Estimates, from a fitted model

The ML-estimated band gap of Ge9Na4Se9 equals 1.33 eV.